# Surrogate-model predictions

With ML-DFT (r2SCAN), we obtain for Lu2ZrC3 [I4/mmm] an elastic modulus (E) of 280 GPa.

Calculations on CsNdW2O8 [I-4] with ML-DFT (r2SCAN) yield an elastic modulus (E) of 76 GPa.

Calculations on CrMnRuV [F-43m] with ML-DFT (r2SCAN) yield an elastic modulus (E) of 234 GPa.

With ML-DFT (r2SCAN), we obtain for Sc5Ru2AlC6O2 [I4/mmm] an elastic modulus (E) of 297 GPa.

Calculations on PtTeO4 [I4_1md] with ML-r2SCAN+U yield an elastic modulus (E) of 151 GPa.

With ML-DFT (r2SCAN), we obtain for Hf3ZnCuB3Au4 [Pmmm] an elastic modulus (E) of 192 GPa.

Calculations on CoTlMoS4 [R-3m] with ML-DFT (r2SCAN) yield an elastic modulus (E) of 44.2 GPa.

Calculations on MgIr [Pm-3m] with ML-DFT-PBEsol yield an elastic modulus (E) of 206 GPa.

With ML-DFT (r2SCAN), we obtain for BaRhPdGe2 [P4/nmm] an elastic modulus (E) of 95 GPa.

With ML-DFT (r2SCAN), we obtain for Cu2Au3Zn4 [C2/m] an elastic modulus (E) of 83 GPa.

With ML-r2SCAN+rVV10, we obtain for RbKZn2Sb2 [P-3m1] an elastic modulus (E) of 51 GPa.

Calculations on Rb2ZnZrSe4 [Fddd] with ML-r2SCAN+rVV10 yield an elastic modulus (E) of 20.6 GPa.